ML-HSE06 gives the (001) surface of Sc2SnSe2O7 (space group P1) (from the bulk band edges) an ionization potential of 6.05 eV.